Machine-learning estimates, not calculations

YB₄(001) (P4/mbm) on top of Th(100) (Fm3̄m) / surrogate r2SCAN+rVV10 / work per unit area to separate the interface into two free surfaces 5.33 J m-2
MnGa(001) (P4/mmm) on top of CuSe₂(101) (Pnnm) / surrogate r2SCAN+rVV10 / work per unit area to separate the interface into two free surfaces 3.01 J m-2
BAs(100) (F4̄3m) on top of HfGeO₄(001) (I4₁/a) / surrogate r2SCAN+rVV10 / work per unit area to separate the interface into two free surfaces 1.93 J m-2
V(100) (Im3̄m) on top of Rh₂P(111) (Fm3̄m) / surrogate r2SCAN+rVV10 / work per unit area to separate the interface into two free surfaces 3.99 J m-2
ScPt₃(110) (Pm3̄m) on top of NbN(101̄1) (P6̄m2) / surrogate r2SCAN+rVV10 / work per unit area to separate the interface into two free surfaces 4.47 J m-2
FeAs₂(010) (Pnnm) on top of MnO₂(101) (P4₂/mnm) / surrogate r2SCAN+rVV10 / work per unit area to separate the interface into two free surfaces 1.46 J m-2
Ti₂AlC(0001) (P6₃/mmc) on top of GaN(111)A (F4̄3m) / surrogate r2SCAN+rVV10 (remark: this method failed a lab check: work of separation) / work per unit area to separate the interface into two free surfaces 5.27 J m-2
ZrTe₂(0001) (P3̄m1) on top of TaAs₂(101̄) (C2/m) / surrogate r2SCAN+rVV10 / work per unit area to separate the interface into two free surfaces 0.33 J m-2
I4/mmm HfH2(101) on P3121 GeO2(10-10) / surrogate r2SCAN+rVV10 (remark: this method failed a lab check: work of separation) / work per unit area to separate the interface into two free surfaces 3.13 J m-2
R-3m NaErS2(10-11) on P63/mmc InSe(0001) / surrogate r2SCAN+rVV10 / work per unit area to separate the interface into two free surfaces 0.26 J m-2
Pb-terminated tetragonal perovskite-structured PbTiO₃(100) covered by AgMg(110) / surrogate r2SCAN+rVV10 (remark: this method failed a lab check: a work of adhesion's change between two substrates) / reversible work per unit area to separate the interface into two free surfaces 0.88 J m-2
P6/mmm NbAu2(10-10) on P63/mmc Ti(10-10) / surrogate r2SCAN+rVV10 / work per unit area to separate the interface into two free surfaces 4.72 J m-2
CaZn₂P₂(0001) (P3̄m1) on top of SrMg₂Sb₂(0001) (P3̄m1) / surrogate r2SCAN+rVV10 / work per unit area to separate the interface into two free surfaces 0.89 J m-2
Rh(110) (Fm3̄m) on top of Ni(100) (Fm3̄m) / surrogate r2SCAN+rVV10 / work per unit area to separate the interface into two free surfaces 4.24 J m-2
GeO₂(101) (rutile type) covered by CuZn(110) / surrogate r2SCAN+rVV10 (remark: this method failed a lab check: a work of adhesion's change between two substrates) / reversible work per unit area to separate the interface into two free surfaces 1.53 J m-2
LaZn₅(0001) (P6/mmm) on top of Co(0001) (P6₃/mmc) / surrogate r2SCAN+rVV10 / work per unit area to separate the interface into two free surfaces 3.23 J m-2
PtTe(0001) (R3̄m) on top of Ge₂ON₂(010) (Cmc2₁) / surrogate r2SCAN+rVV10 (remark: this method failed a lab check: work of separation) / work per unit area to separate the interface into two free surfaces 0.51 J m-2
P6/mmm FeSn(0001) on Fdd2 Ag2O3(010) / surrogate r2SCAN+rVV10 (remark: this method failed a lab check: work of separation) / work per unit area to separate the interface into two free surfaces 6.49 J m-2
Hf₂Ge(211) (I4/mcm) on top of Dy(101̄1) (P6₃/mmc) / surrogate r2SCAN+rVV10 / work per unit area to separate the interface into two free surfaces 2.61 J m-2
Mo₂GaC(0001) (P6₃/mmc) on top of YB₁₂(111) (Fm3̄m) / surrogate r2SCAN+rVV10 / work per unit area to separate the interface into two free surfaces 7.31 J m-2
wurtzite-structured ZnO(101̄0) covered by Co(0001) / surrogate r2SCAN+rVV10 (remark: this method failed a lab check: a work of adhesion's change between two substrates) / reversible work per unit area to separate the interface into two free surfaces 1.76 J m-2
Fm-3m TbTe(100) on P6/mmm YCo5(0001) / surrogate r2SCAN+rVV10 / work per unit area to separate the interface into two free surfaces 2.31 J m-2
VIr₃(111) (Pm3̄m) on top of Ta₂N(0001) (P3̄1m) / surrogate r2SCAN+rVV10 / work per unit area to separate the interface into two free surfaces 6.2 J m-2
BaMoO₃(100) (Pm3̄m) on top of MgAg(110) (Pm3̄m) / surrogate r2SCAN+rVV10 / work per unit area to separate the interface into two free surfaces 1.43 J m-2
NiAl(110) (Pm3̄m) on top of YB₄(100) (P4/mbm) / surrogate r2SCAN+rVV10 / work per unit area to separate the interface into two free surfaces 2.15 J m-2
Ta₂Si(211) (I4/mcm) on top of W(110) (Im3̄m) / surrogate r2SCAN+rVV10 / work per unit area to separate the interface into two free surfaces 5.76 J m-2
PbS(111) (Fm3̄m) on top of SrHBr(001) (P4/nmm) / surrogate r2SCAN+rVV10 / work per unit area to separate the interface into two free surfaces 0.19 J m-2
Ge₄As₂Te₇(0001) (R3̄m) on top of CaSO₄(001) (Cmcm) / surrogate r2SCAN+rVV10 / work per unit area to separate the interface into two free surfaces 0.25 J m-2
Pm-3m YZn(110) on P6/mmm BaAg5(11-21) / surrogate r2SCAN+rVV10 / work per unit area to separate the interface into two free surfaces 1.85 J m-2
P42/mnm TaO2(101) on Pm-3m ScAl3(110) / surrogate r2SCAN+rVV10 / work per unit area to separate the interface into two free surfaces 1.86 J m-2
Ni₃Se₂(112̄0) (R32) on top of Cu₂CdSiTe₄(103) (I4̄2m) / surrogate r2SCAN+rVV10 (remark: this method failed a lab check: work of separation) / work per unit area to separate the interface into two free surfaces 1.56 J m-2
Fm-3m BaS(100) on Fm-3m LiCl(100) / surrogate r2SCAN+rVV10 / work per unit area to separate the interface into two free surfaces 0.35 J m-2